Approximate values from a learned model for real and hypothetical materials (not first-principles results):

When a-Ga₁₃Ge₁₈Se₄₁S₂₈ (at.%) is calculated with ML-DFT-HSE06 (remark: a learned potential made the glass), the estimated gap without tail states is 2.35 eV.
We ran ML-r2SCAN with HSE06 band edges on Cl on O's site in CaZnSi2O6 (space group C2/c) (in the growth that favours it most) (remark: further charges may be stable) and found that its formation energy with Fermi level in mid gap is 1.89 eV.
We ran ML-HSE06 with spin–orbit coupling on In0.3125Ga0.6875As0.75P0.25/AlAs on Ge(110) (remark: this method failed a lab check) and found that its hole barrier from the first layer into the second is 0.59 eV.
We ran ML-r2SCAN+rVV10 on mullite-type Bi₂Al₄O₉(100) deposited on tetragonal Mo₅Si₃(101) (remark: this method failed a lab check) and found that its work of separation is 2.06 J/m².
When a-Ge₈Sb₂₉Te₄₂Se₂₁ (at.%) is calculated with ML-DFT-r2SCAN (remark: a learned potential made the glass), the static dielectric constant is 34.7.
When Y₂Mg₄C₃Se (space group P1̄) is calculated with ML-optB86b-vdW, the estimated band gap is 0.00 eV.
We ran ML-r2SCAN with HSE06's shift on amorphous Hf64B28Ta8 oxide (remark: a learned potential made the glass; this method failed a lab check) and found that its estimated Tauc gap is 5.26 eV.
When C₁₁H₁₅Br₃O₃ (space group P1) is calculated with ML-r2SCAN+rVV10, the hole mass is 9.4 m_e.